Machine-learning estimates, not calculations

formula, symmetry, case, functional, remark, result
4H-silicon carbide, P6₃mc, Bi_Si–As_Si center, estimated hybrid DFT (HSE06), -, binding energy (positive if they attract) (between neutral defects) 1.33 eV
monoclinic ordered Hf₀.₅Zr₀.₅O₂, Pc, "Sr_Hf–S_O center, ordered alloy", estimated hybrid DFT (HSE06), -, binding energy (positive if they attract) (S_O(-1) + Sr_Hf(-2) → S_O–Sr_Hf(-3)) 0.21 eV
monoclinic hafnium oxide, P2₁/c, "Ru hopping between interstitial positions, monoclinic, charge state +4", surrogate hybrid DFT (HSE06), -, migration barrier 3.22 eV
TiSi2, Fddd, "La migration by the vacancy mechanism, C54, on Si's site, paired with a vacancy of Si", surrogate DFT (r2SCAN), -, migration barrier 2.08 eV
α-tin monoxide, P4/nmm, Si_Sn–I_O center, surrogate hybrid DFT (HSE06), -, binding energy (positive if they attract) (I_O(+1) + Si_Sn(0) → I_O–Si_Sn(+1)) 0.3 eV
diamond-cubic germanium, Fd3̄m, Cᵢ–V_Ge center, ML-hybrid DFT (HSE06), shallow levels aren't counted, transition level above valence band (0/-1) 0.32 eV
C, Fd-3m, Mg on C's site next to interstitial K, ML-predicted hybrid DFT (HSE06), -, binding energy (positive if they attract) (between neutral defects) 5.95 eV
sapphire (alumina), -, V_O–Li_Al center, ML-predicted hybrid DFT (HSE06), shallow levels aren't counted, transition level above valence band (-1/-2) 5.27 eV
rutile tin dioxide, P4₂/mnm, In_Sn–Ca_Sn center, ML-estimated hybrid DFT (HSE06), -, binding energy (positive if they attract) (Ca_Sn(0) + In_Sn(-1) → Ca_Sn–In_Sn(-1)) 0.51 eV
beta-gallium oxide, -, Cuᵢ–V_O center, estimated hybrid DFT (HSE06), -, binding energy (positive if they attract) (Fermi level at the conduction band's bottom) 1.03 eV
WSe2, P63/mmc, "Cd migration by the interstitial mechanism, bulk 2H, charge +2", estimated DFT (r2SCAN), -, migration barrier 0.9 eV
hexagonal gallium nitride, -, Liᵢ–Re_Ga center, surrogate hybrid DFT (HSE06), shallow levels aren't counted, transition level above valence band (0/-1) 3.18 eV
wurtzite aluminum nitride, -, Nᵢ–C_N center, ML-predicted hybrid DFT (HSE06), shallow levels aren't counted, transition level above valence band (+3/+2) 0.46 eV
cubic YAG, Ia3̄d, "N hopping between interstitial positions, garnet, charge state +1", ML-hybrid DFT (HSE06), -, migration barrier 1.48 eV
zinc-blende cadmium telluride, -, Ti_Cd–Mg_Cd center, estimated hybrid DFT (HSE06), shallow levels aren't counted, transition level above valence band (+2/+1) 0.81 eV
beta-silicon nitride, P6₃/m, Oᵢ–Nb_Si center, ML-hybrid DFT (HSE06), -, binding energy (positive if they attract) (Nb_Si(+1) + O_i(0) → Nb_Si–O_i(+1)) 0.75 eV